Properties predicted by machine learning for materials that may not exist.

Calculations on the B-ended aluminium diboride-type VB2(0001)–Au(111) interface with ML-r2SCAN+rVV10 yield an interfacial separation of 2.18 Å.

Calculations on the rock salt-type HfC(110)–Ag(001) interface with ML-r2SCAN+rVV10 yield an interfacial separation of 2.15 Å.

With ML-r2SCAN+rVV10, we obtain for the rock salt-type TaC(110)–Sn(100) interface an interfacial separation of 2.26 Å.

Calculations on the Si-ended FeSi-type CoSi(111)–Zn(0001) interface with ML-r2SCAN+rVV10 yield an interfacial separation of 1.37 Å.

With ML-r2SCAN+rVV10, we obtain for the orthorhombic perovskite-type LaInO3(100)–Cr(110) interface an interfacial separation of 1.18 Å.

Calculations on the Re-ended rhenium diboride-type ReB2(0001)–Mo(110) interface with ML-r2SCAN+rVV10 yield an interfacial separation of 2.28 Å.

Calculations on the Zr-ended orthorhombic perovskite-type CaZrO3(010)–Rh(001) interface with ML-r2SCAN+rVV10 yield an interfacial separation of 1.92 Å.

With ML-r2SCAN+rVV10, we obtain for the lithium niobate-type LiTaO3(10−10)–CoAl(110) interface an interfacial separation of 1.55 Å.

Calculations on the pseudobrookite-type Ta3N5(011)–Cu(001) interface with ML-r2SCAN+rVV10 yield an interfacial separation of 1.12 Å.

Calculations on the Mg-ended cubic perovskite-type KMgF3(001)–Ca(111) interface with ML-r2SCAN+rVV10 yield an interfacial separation of 2.38 Å.

Calculations on the MnP-type NiGe(011)–TiN(001) interface with ML-r2SCAN+rVV10 yield an interfacial separation of 2.08 Å.

Calculations on the orthorhombic perovskite-type SrSnO3(001)–TiN(001) interface with ML-r2SCAN+rVV10 yield an interfacial separation of 1.78 Å.